Surrogate-model predictions

{"formula": "baddeleyite-type hafnium oxide", "case": "La_Hf–P_Hf complex", "xc": "ML-HSE06", "Eb for La_Hf[+] + P_Hf[+] -> (La_Hf–P_Hf)[2+] (energy cost of separating the pair) [eV]": 0.94}
{"formula": "diamond cubic silicon", "sg": "Fd-3m", "case": "Pt_Si–K_i complex", "xc": "estimated HSE06", "Eb for Pt_Si[0] + K_i[+] -> (Pt_Si–K_i)[+] (energy cost of separating the pair) [eV]": 0.31}
{"formula": "α-quartz silica", "case": "N_O–Nb_Si complex", "xc": "ML-estimated HSE06", "Eb for N_O[-] + Nb_Si[+] -> (N_O–Nb_Si)[0] (energy cost of separating the pair) [eV]": 2.29}
{"formula": "alpha-quartz GeO2", "sg": "P3121", "case": "Ga on Ge's site next to Sr on Ge's site", "xc": "ML-estimated HSE06", "Eb for Ga_Ge[-] + Sr_Ge[2-] -> (Ga_Ge–Sr_Ge)[3-] (energy cost of separating the pair) [eV]": -1.32}